Machine-learning estimates, not calculations

film of Hf(0001) on TaP(001) / ML-r2SCAN+rVV10 / work of separation 4.76 J/m²
film of HfRu(110) on PbSe(100) / ML-r2SCAN+rVV10 (remark: this method failed a lab check: work of separation) / work of separation 2.08 J/m²
film of SrPd₅(10-10) on BaMgF₄(010) / ML-r2SCAN+rVV10 (remark: this method failed a lab check: work of separation) / work of separation 0.57 J/m²
Immm Ti3B4(001) on I-42d AgGaSe2(101) / ML-r2SCAN+rVV10 (remark: this method failed a lab check: work of separation) / work of separation 2.17 J/m²
P-6m2 TaN(10-10) on Cmcm CaTi2O4(010) / ML-r2SCAN+rVV10 / work of separation 2.27 J/m²
Pnma TcP3(100) on P4/mmm K2PdCl4(111) / ML-r2SCAN+rVV10 / work of separation 0.4 J/m²
film of ZnGeAs₂(100) on Pb₂ZrTiO₆(110) [perovskite (100)] / ML-r2SCAN+rVV10 / work of separation 1.23 J/m²
film of CeO₂(111) on Ba₃Nb₂O₈(0001) / ML-r2SCAN+rVV10 / work of separation 0.45 J/m²
film of Rh₂P(111) on Hf₂S(10-10) / ML-r2SCAN+rVV10 / work of separation 2.54 J/m²
film of AuZn(110) on Ta₅Si₃(110) / ML-r2SCAN+rVV10 / work of separation 3.37 J/m²
P-3m1 ZrSe2(0001) on Fm-3m Rb2O(100) / ML-r2SCAN+rVV10 / work of separation 0.49 J/m²
film of BaPd(010) on BAsO₄(100) / ML-r2SCAN+rVV10 (remark: this method failed a lab check: work of separation) / work of separation 0.98 J/m²
Pm-3m HoRh(100) on R-3m MoB2(10-14) / ML-r2SCAN+rVV10 / work of separation 3.83 J/m²
R-3m Bi4Se3(0001) on Pm-3m YAg(110) / ML-r2SCAN+rVV10 / work of separation 2.21 J/m²
film of FeSn(20-21) on MgB₉N(01-15) / ML-r2SCAN+rVV10 (remark: this method failed a lab check: work of separation) / work of separation 2.62 J/m²
Sb(0001)/VSi-terminated V₃Si(001) (A15 structure) / ML-r2SCAN+rVV10 (remark: this method has passed no lab check, and failed one on pairs that react) / work of separation 2.19 J/m²